Neural-network predictions (not first-principles results):

With ML-r2SCAN+U, we obtain for rhombohedral Rb3Cr(OH)6 in R-3c, no. 167 a splitting between the lowest CB and the next like-spin CB of 0.75 eV.
Calculations on monoclinic Li2Zn4MoWO12 in P2_1/c, no. 14 with ML-DFT-r2SCAN yield a splitting between the lowest CB and the next like-spin CB of 0.01 eV.
Calculations on trigonal Np2O2Se in P-3m1, no. 164 with ML-DFT-r2SCAN yield a splitting between the lowest CB and the next like-spin CB of 0.10 eV.
Calculations on monoclinic Mo2O5 in C2/c, no. 15 with ML-r2SCAN+U yield a splitting between the lowest CB and the next like-spin CB of 0.05 eV.
With ML-r2SCAN+rVV10, we obtain for orthorhombic InCrSe3 in Pnma, no. 62 a splitting between the lowest CB and the next like-spin CB of 0.00 eV.
With ML-DFT-r2SCAN, we obtain for CuAl2Cr3Se8 in R3m a splitting between the lowest CB and the next like-spin CB of 0.08 eV.
With ML-DFT-r2SCAN, we obtain for Sr2CuF8 in Immm a splitting between the lowest CB and the next like-spin CB of 0.39 eV.
With ML-DFT-r2SCAN, we obtain for orthorhombic Sr7CuH12Cl3 in Ima2, no. 46 a splitting between the lowest CB and the next like-spin CB of 0.08 eV.
Calculations on K2Ca2Re2SiW2O19 in P-1 with ML-DFT-r2SCAN yield a splitting between the lowest CB and the next like-spin CB of 0.02 eV.
Calculations on orthorhombic KSrCoO4 in Pnma, no. 62 with ML-r2SCAN+U yield a splitting between the lowest CB and the next like-spin CB of 0.01 eV.
Calculations on monoclinic La8Y3UTl11S24 in Pc, no. 7 with ML-r2SCAN+rVV10 yield a splitting between the lowest CB and the next like-spin CB of 0.04 eV.
Calculations on RbNpF5 in Immm with ML-DFT-r2SCAN yield a splitting between the lowest CB and the next like-spin CB of 0.05 eV.
With ML-DFT-r2SCAN, we obtain for triclinic Mn2Ga4S7O in P-1, no. 2 a splitting between the lowest CB and the next like-spin CB of 0.28 eV.
With ML-DFT-r2SCAN, we obtain for orthorhombic Gd4SiO8 in Pnma, no. 62 a splitting between the lowest CB and the next like-spin CB of 0.03 eV.
Calculations on monoclinic Er3NiBiS7 in C2/m, no. 12 with ML-DFT-r2SCAN yield a splitting between the lowest CB and the next like-spin CB of 0.09 eV.
With ML-r2SCAN+U, we obtain for triclinic Ge2Cr5(PO4)6 in P-1, no. 2 a splitting between the lowest CB and the next like-spin CB of 0.06 eV.